Machine-learning estimates.

## rhombohedral Mn3In2Cl8 in R-3m
ML-HSE06 hybrid DFT results
predicted band gap: 4.03 eV

## monoclinic Ce4C2I2Cl3 in C2/m
ML-HSE06 hybrid DFT results
predicted band gap: 0.00 eV

## cubic ordered Cs0.875Li0.125Pb in Pa-3
ML-HSE06 hybrid DFT results
predicted band gap: 1.24 eV

## trigonal Li6Ti2ZrN6 in P-31m
ML-HSE06 hybrid DFT results
predicted band gap: 2.23 eV

## monoclinic CdBaAl2SiTe3 in P2_1
ML-HSE06 hybrid DFT results
predicted band gap: 1.53 eV

## tetragonal Y2SeO5 in P4/nmm
ML-HSE06 hybrid DFT results
predicted band gap: 4.18 eV

## monoclinic Cs2AsTe3 in P2_1/c
ML-HSE06 hybrid DFT results
predicted band gap: 1.42 eV

## orthorhombic Ac4P3Se in Cmmm
ML-HSE06 hybrid DFT results
predicted band gap: 0.00 eV

## orthorhombic K4Zr3O10 in Cmmm
ML-HSE06 hybrid DFT results
predicted band gap: 4.06 eV

## monoclinic CaMnV4O12 in C2
ML-HSE06 hybrid DFT results
predicted band gap: 2.82 eV

## rhombohedral In2PbI6 in R-3
ML-HSE06 hybrid DFT results
predicted band gap: 2.60 eV

## BrO2 in Pbca
ML-HSE06 hybrid DFT results
predicted band gap: 1.84 eV